Surrogate-model predictions for possibly hypothetical materials (not calculations):

[ML-r2SCAN with HSE06 band edges] orthorhombic Ga1 N1 O2 Zn2 (space group Cmc21), nitrogen-site sulfur (remark: further charges may be stable): transition level above valence band (+1/0) = 2.65 eV
[ML-r2SCAN+rVV10 with HSE06 band edges] NaTl-type LiGa(100)/rhombohedral InF3(0001) interface (remark: this method failed a lab check): electron barrier = 0.05 eV
[ML-DFT (r2SCAN)] orthorhombic Nb-Cr-Co compound NbCrCo (space group Cmcm): predicted band gap = 0.00 eV
[ML-DFT (r2SCAN)] trigonal La-Zn-Sn-Ir compound La20Zn6Sn3Ir5 (space group P3): predicted band gap = 0.00 eV
[ML-DFT (r2SCAN)] MgLa contact to InAlAs2(110): interface energy = -1.89 J/m²
[ML-r2SCAN+rVV10] monoclinic F4 H6 O4 Pt1 (space group C2/m): electron effective mass = 3.3 m_e
[ML-r2SCAN+rVV10] cubic sodium tetrachlorozincate (space group F-43m): hole mass = 2.62 m_e
[ML-DFT (r2SCAN)] rhombohedral In-Pb-Sn compound In8Pb2Sn (space group R-3m): formation energy = 0.06 eV/atom
[ML-r2SCAN+rVV10] monolayer PdS2 on Y(0001): unrelaxed work of separation = 6.06 J/m²
[ML-r2SCAN with hybrid band edges] a-Ti0.8Si0.2O2 deposited on InGaP2 (remark: a learned potential made the glass; this method failed a lab check): electron barrier = 0.94 eV
[ML-r2SCAN+rVV10] rhombohedral Ni3C(10-14)/tetragonal Ta2Ni(110) interface (remark: this method failed a lab check): work of separation = 5.92 J/m²
[ML-r2SCAN+rVV10] Os(0001)/KCl(110) (rock salt structure) interface (remark: this method failed a lab check): work of separation = 0.51 J/m²
[ML-hybrid DFT (HSE06)] orthorhombic calcium fluorochloride (space group Ama2), chlorine vacancy (remark: further charges may be stable): transition level above valence band (0/-1) = 6.42 eV
[ML-r2SCAN+rVV10 with HSE06 band edges] Pm-3m HoMg(110) on P4/nmm AcOCl(001) (remark: this method failed a lab check; 4f levels left out): electron barrier = 0.98 eV
[ML-r2SCAN+rVV10] a-Sn0.57Zn0.24Ga0.11Zr0.08O1.705 (remark: a learned potential made the glass): Young's modulus = 123 GPa
[ML-HSE06 + spin-orbit coupling] interface of Mg0.8125Hg0.1875Te with Cd0.5625Zn0.4375Te, (001) orientation, at the in-plane lattice constant of CdTe (remark: this method failed a lab check): electron barrier from the first layer into the second = -0.25 eV
[ML-DFT (r2SCAN)] tetragonal beryllium aluminum oxide Be2Al2O5 (space group I4/m): electronic permittivity by r2SCAN = 2.96
[ML-r2SCAN+rVV10] trigonal TiTe2(0001)/rhombohedral AgScO2(01-12) interface (remark: this method failed a lab check): work of separation = 0.43 J/m²
[ML-r2SCAN+rVV10] triclinic ordered US2Br1.75Cl0.25 (space group P-1): formation energy = -1.40 eV/atom
[ML-DFT (r2SCAN)] PtIn2 contact to ZnS(001): interface energy = 0.97 J/m²
[ML-PBE0] monoclinic scandium oxyorthosilicate (space group C2/c) (remark: without LO-TO splitting): highest zone-center phonon = 1024 cm-1
[ML-DFT (r2SCAN)] cubic yttrium titanium hydride Y3TiH8 (space group Pm-3m): formation energy = -0.69 eV/atom
[ML-r2SCAN+rVV10 with HSE06 band edges] Fe(110)/HfGeO4(001) (scheelite structure) interface: electron barrier = 2.04 eV
[ML-DFT (r2SCAN)] Sr0.73P0.27 amorphous alloy (remark: a learned potential made the glass; the modulus is about 15% above a fully relaxed glass's): Young's modulus = 24.5 GPa
[ML-DFT (r2SCAN)] orthorhombic Ni-In-Al compound NiInAl2 (space group Pnma): shear modulus = 53 GPa
[ML-DFT (r2SCAN)] Ac2H4Se (space group R-3m), (10-14) surface: surface energy = 0.62 J/m2
[ML-r2SCAN+rVV10] hexagonal cesium cadmium chloride (space group P63/mmc): shear modulus = 9.7 GPa
[ML-DFT (r2SCAN)] tetragonal strontium silver oxide SrAg2O2 (space group I41/amd): hole mass = 1.40 m_e
[ML-DFT (r2SCAN)] hexagonal strontium calcium nitride SrCa2N2 (space group P63/mmc), (11-24) surface: ionization potential = 2.17 eV
[ML-DFT (r2SCAN)] monoclinic Bi5 Mn1 Si1 (space group C2/m) (remark: without LO-TO splitting): highest zone-center phonon = 288 cm-1
[ML-r2SCAN+rVV10] orthorhombic barium hydroxide iodide (space group Pnma): formation energy = -2.09 eV/atom
[ML-DFT (r2SCAN)] hexagonal Sc-Pd-Sn compound ScPdSn (space group P-62m), neutral scandium vacancy, Sc-rich: formation energy = 2.71 eV